Estimates from a network trained on simulations for known or invented materials (not simulated directly)

Ba<sub>3</sub>Zn<sub>4</sub>Si<sub>2</sub> [C2/m] / ML-r2SCAN meta-GGA / λ × ρ<sub>0</sub> 32.4 ×10⁻¹⁶ Ω m²
La<sub>2</sub>Zn<sub>4</sub>AlGe<sub>3</sub> [C2/m] / ML-r2SCAN meta-GGA / λ × ρ<sub>0</sub> 26.8 ×10⁻¹⁶ Ω m²
GdIrC<sub>2</sub> [Amm2] / ML-r2SCAN meta-GGA / λ × ρ<sub>0</sub> 35.2 ×10⁻¹⁶ Ω m²
Y<sub>4</sub>IrInSn<sub>4</sub> [C2/m] / ML-r2SCAN meta-GGA / λ × ρ<sub>0</sub> 42.4 ×10⁻¹⁶ Ω m²
Cr<sub>4</sub>Co<sub>11</sub>TcGe<sub>6</sub> [R-3m] / ML-r2SCAN meta-GGA / λ × ρ<sub>0</sub> 23.6 ×10⁻¹⁶ Ω m²
Ca<sub>2</sub>Mn<sub>7</sub>Zn<sub>42</sub>Ag<sub>3</sub>Ge<sub>14</sub> [P1] / ML-r2SCAN meta-GGA / λ × ρ<sub>0</sub> 35.6 ×10⁻¹⁶ Ω m²
Ba<sub>2</sub>Pt<sub>4</sub>In<sub>13</sub> [Cmc2<sub>1</sub>] / ML-r2SCAN meta-GGA / λ × ρ<sub>0</sub> 27.9 ×10⁻¹⁶ Ω m²
CaTiVIr<sub>2</sub> [I-4m2] / ML-r2SCAN meta-GGA / λ × ρ<sub>0</sub> 18.2 ×10⁻¹⁶ Ω m²
BaRh [Cmcm] / ML-r2SCAN meta-GGA / λ × ρ<sub>0</sub> 24.2 ×10⁻¹⁶ Ω m²
PtAu3As8 [R-3] / ML-r2SCAN meta-GGA / λ × ρ<sub>0</sub> 19.2 ×10⁻¹⁶ Ω m²
Ru<sub>4</sub>CoIrSi<sub>2</sub> [P-4m2] / ML-r2SCAN meta-GGA / λ × ρ<sub>0</sub> 12.6 ×10⁻¹⁶ Ω m²
Al<sub>3</sub>Zn<sub>2</sub>Cr<sub>30</sub>Sn<sub>5</sub> [P4/mmm] / ML-r2SCAN meta-GGA / λ × ρ<sub>0</sub> 37.5 ×10⁻¹⁶ Ω m²
SrCa<sub>2</sub>ZnSn [I4mm] / ML-r2SCAN meta-GGA / λ × ρ<sub>0</sub> 31.9 ×10⁻¹⁶ Ω m²
CaFe<sub>4</sub>Sn<sub>6</sub> [Fmm2] / ML-r2SCAN meta-GGA / λ × ρ<sub>0</sub> 30.3 ×10⁻¹⁶ Ω m²
Ag<sub>2</sub>Au<sub>9</sub>Ge [P4/mmm] / ML-r2SCAN meta-GGA / λ × ρ<sub>0</sub> 12.9 ×10⁻¹⁶ Ω m²
La<sub>2</sub>Ir<sub>4</sub>Zn<sub>3</sub> [Cmce] / ML-r2SCAN meta-GGA / λ × ρ<sub>0</sub> 32.2 ×10⁻¹⁶ Ω m²